Estimates for ideal, clean interfaces

At the ML-predicted r2SCAN+rVV10 level, the hexagonal Co(0001)/TaSi$_2$(10-10) interface shows a work of separation (WoS) of 4.12 J m⁻².
According to ML-predicted r2SCAN+rVV10, the TlSbTe$_2$(0001)/Ag$_3$AsS$_4$(010) interface has a work of separation (WoS) of 0.32 J m⁻².
According to ML-predicted r2SCAN+rVV10, the TaAs(103)/Cr$_3$C(001) interface has a work of separation (WoS) of 4.11 J m⁻².
According to ML-predicted r2SCAN+rVV10, the BeS(110)/rhombohedral BaTiO$_3$(11-20) interface has a work of separation (WoS) of 1.21 J m⁻².
According to ML-predicted r2SCAN+rVV10, I-42d MgGeP2(101) on Cmcm KCuO2(010) has a work of separation (WoS) of 1.42 J m⁻².
At the ML-predicted r2SCAN+rVV10 level, the SnO$_2$(110)/AgI(100) interface shows a work of separation (WoS) of 0.85 J m⁻².
According to ML-predicted r2SCAN+rVV10, a Tl₂PtCl₆(111)/RbErO₂(0001) stack has a work of separation (WoS) of 0.51 J m⁻².
At the ML-predicted r2SCAN+rVV10 level, the HfSiS(001)/Nb$_3$B$_2$(111) interface shows a work of separation (WoS) of 2.03 J m⁻².